Surrogate-model predictions for known or invented materials (not first-principles results):

Fe7Ni [#225], (110) surface plane
functional: ML-r2SCAN
work function φ: 4.29 eV

FeRuPt2 [I4/mmm]
functional: ML-r2SCAN
shear modulus: 118 GPa

Ga2(SeO3)F2 [#62], at T = 300 K
functional: ML-r2SCAN+U
isotopically pure lattice thermal conductivity: 5.5 W m⁻¹ K⁻¹

film of CuZn(110) on WSi2(001)
functional: ML-r2SCAN+rVV10
remark: this method failed a lab check
work of interfacial separation per unit area: 2.85 J/m^2

film of CoAl(110) on TiSi(110)
functional: ML-r2SCAN+rVV10
remark: this method failed a lab check
work of interfacial separation per unit area: 3.13 J/m^2

Sc on 6H-SiC(000-1)
functional: ML-r2SCAN with HSE06 band edges
remark: this method failed a lab check
barrier height ΦBn: 0.82 eV

bilayer PdNbSe4
functional: ML-r2SCAN+rVV10
remark: this method failed a lab check
separation work: 0.376 J/m^2

non-crystalline Al0.71Hf0.29O0.706N0.626
functional: ML-r2SCAN with HSE06's shift
remark: a learned potential made the glass; this method failed a lab check
predicted Tauc optical gap: 3.97 eV

GdYCr3O12 [#2]
functional: ML-r2SCAN
static k value: 9.3

BiMgRuO6 [#163]
functional: ML-r2SCAN
average electron effective mass: 1.51 m_e

Rb17Fe5O16 [#8]
functional: ML-r2SCAN+U
predicted energy gap: 2.10 eV

Sr2PtO4 [#55]
functional: ML-HSE06
static k value: 11.0